Compound & Space group & System & Method & Result \\
\hline
TiZnPd$_{3}$Au$_{2}$S$_{10}$ & No. 9 & - & ML-DFT (r2SCAN) & arithmetic mean of the phonon frequencies 217 cm^-1 \\
GeBi$_{2}$MoSe$_{6}$ & No. 107 & - & ML-r2SCAN+rVV10 & crystal binding energy relative to isolated atoms 3.45 eV/atom \\
tantalum pentoxide & No. 63 & - & ML-DFT (r2SCAN) & electron effective mass along the c axis 2.56 m₀ \\
In$_{2}$Ge$_{4}$BiTe$_{2}$Se$_{4}$ & No. 160 & - & ML-r2SCAN+rVV10 & reflectivity (550 nm) 46.9 % \\
CaCeAs2 & R-3m & - & ML-r2SCAN+rVV10 shifted to the HSE06 gap & E$_{onset}$ (direct absorption, α = 1/μm) 1.50 eV \\
cubic Ge(110) deposited on cubic SrTiO$_{3}$(110), coincidence cell 2 & - & - & ML-r2SCAN+rVV10 with HSE06 band edges & conduction band offset (film relative to the substrate) 0.67 eV \\
potassium metavanadate & No. 60 & - & ML-r2SCAN, of the electrons alone, at long wavelengths & refractive index (RI) 1.75 \\
MnTeF$_{5}$ & No. 15 & - & ML-DFT (r2SCAN) & hole effective mass along the c axis 1.10 m₀ \\
KAl2AsGe & Cmcm & - & ML-DFT (r2SCAN) & highest plasma frequency ω$_{p}$ in any direction 1.24 eV \\
La$_{4}$MnCo & No. 216 & - & ML-DFT (r2SCAN) & ν 0.346 \\
cesium graphite & No. 180 & (0001)-oriented surface & ML-DFT (r2SCAN) & isotropic surface stress f (tensile positive) 0.54 N/m \\
TbCu₂O₃ & #191 & - & ML-DFT (r2SCAN) & density of states at the Fermi energy 0.334 per eV per atom \\
Na$_{5}$NdW$_{4}$O$_{16}$ & No. 88 & - & ML-DFT (r2SCAN) & E(VB) − E(VB−1) 0.000 eV \\
monoclinic Sc$_{2}$Si$_{2}$O$_{7}$(010) on a tetragonal AgAlSe$_{2}$(101) substrate & - & - & ML-r2SCAN+rVV10 & interfacial dipole shift -1.70 eV \\
Ca$_{11}$AlP$_{9}$ & No. 45 & - & ML-DFT (r2SCAN) & maximum thickness-mode electromechanical coupling coefficient k_t² 1.31 % \\
PdRuI$_{6}$ & No. 12 & - & ML-r2SCAN+rVV10 shifted to the HSE06 gap & birefringence value (Δn) at λ = 589 nm 0.97 \\